# Estimates from a network trained on simulations for real and hypothetical materials

Formula & Symmetry & Case & Method & Remark & Result \\
\hline
rhombohedral LiO3Ta & R3c & Tc atom occupying a Ta lattice site (TcTa) & an ML model of the study of a defect (r2SCAN, against HSE06's band edges, with one trapped carrier's self-interaction removed) & further charges may be stable & defect formation enthalpy at mid-gap EF under the growth conditions most favourable to the defect 0.56 eV \\
AlP(001) with a Hf2Ga3 overlayer & - & - & ML-r2SCAN with HSE06 band edges & this method failed a lab check & Ec − EF at the interface 0.54 eV \\
SiGe(110) with a LaIr5 overlayer & - & - & ML-r2SCAN with HSE06 band edges & this method failed a lab check & Ec − EF at the interface 0.75 eV \\
amorphous Si76Ge18N6 oxide & - & - & ML-r2SCAN+rVV10 & a learned potential made the glass & mass density (ρ) 2.57 g/cm^3 \\